# ML estimates for known or invented materials

crystal  functional  remark  electron injection barrier [eV]
amorphous LaN0.14O1.29/GaN heterojunction  ML-r²SCAN with hybrid band edges  a learned potential made the glass; this method failed a lab check  1.16
amorphous La0.6Sc0.4O1.5/Si heterojunction  ML-r²SCAN with hybrid band edges  a learned potential made the glass; this method failed a lab check  1.81
amorphous Al0.9B0.1O1.5/1L WSe2 heterojunction  ML-r²SCAN with hybrid band edges  a learned potential made the glass; this method failed a lab check  1.44
amorphous Si0.7Be0.3O1.7/Si heterojunction  ML-r²SCAN with hybrid band edges  a learned potential made the glass; this method failed a lab check  2.96